A fitted model's guesses for known or invented materials:

crystal	method	unrelaxed interfacial cleavage energy [J m⁻²]
PdTe$_2$/1L PbI$_2$ contact	ML-r2SCAN+rVV10	0.2
monolayer antimonene on Pb(110)	ML-r2SCAN+rVV10	0.4
Ca$_2$N/1L WSSe (Se side down) contact	ML-r2SCAN+rVV10	1.1
TaC(100)/1L BiOCl contact	ML-r2SCAN+rVV10	0.5